Estimates, from a fitted model

Columns: ML-estimated energy gap [eV]; ML-estimated Debye temperature θ_D [kelvin]; ML-estimated mean atomic volume [Å³/atom]; ML-estimated modulus of rigidity [GPa]
CrNaO<sub>6</sub>Ti<sub>2</sub> (R3c, no. 161), 2.10 632 10.5 86
P<sub>1.85</sub>As<sub>0.15</sub>O<sub>5</sub>, 5.81 505 12.4 36.5
CsLa0.99Tm0.01Se2, 3.16 189 36 18.7
CaGeHfO<sub>5</sub>, 5.33 436 13.1 58
Li<sub>2</sub>Ir<sub>0.7</sub>Te<sub>0.3</sub>MoO<sub>6</sub>, 2.09 360 11.5 33.4
Nd<sub>1.86</sub>Bi<sub>0.14</sub>CuO<sub>4</sub> (I4/mmm, no. 139), 1.65 388 13.4 67
Pnma TmPrS3, 2.26 283 23 36.8
Li<sub>2</sub>O<sub>6</sub>STi (R3, no. 146), 3.74 563 10.7 45.1
KAsSe<sub>1.8</sub>O<sub>0.2</sub> (P1, no. 1), 1.78 156 29 8.4
MgSiP<sub>0.02</sub>As<sub>1.98</sub>, 1.87 318 23 29.3
CdBiSe3, 0.94 172 27 17.7
Cs<sub>2</sub>P<sub>2</sub>S<sub>6</sub>Sn, 2.78 157 29 8.2
C<sub>3</sub>H<sub>1.8</sub>Y<sub>0.2</sub>, 2.47 314 11.0 8.0
P21/c Ba6BiB3Se12, 1.96 172 29 14.9
As<sub>2</sub>Ca<sub>2</sub>SSr<sub>2</sub>, 1.66 289 28 30.7
K2In3AgS6, 2.28 210 26 14.4
Ag<sub>3</sub>BiSe<sub>3</sub>, 1.16 127 24 9.5
CsTi2InS6, 1.39 224 25 16.3
Na<sub>0.24</sub>K<sub>0.76</sub>AsSe<sub>2</sub>, 1.93 166 29 9.4
As<sub>2</sub>GeRb<sub>2</sub>Se<sub>6</sub>, 1.65 159 30 9.5
EuGa2Te3.68S0.32, 1.29 176 31 16.5
MgO<sub>4</sub>Sc<sub>2</sub>, 5.87 677 11.7 79
TlFe<sub>0.25</sub>Gd<sub>0.75</sub>O<sub>3</sub> (Pnma, no. 62), 2.05 317 13.5 53
WO<sub>2.1</sub>S<sub>0.9</sub>, 2.03 283 16.9 41.1